Estimates for ideal, clean interfaces

C15 LuIr2(111)/orthorhombic OsP2(001) interface | surrogate r2SCAN+rVV10 (remark: this method failed a lab check: work of separation) | work of separation 3.65 J/m2
P63/mmc Sr(0001) on Fm-3m TaN(100) | surrogate r2SCAN+rVV10 | work of separation 1.19 J/m2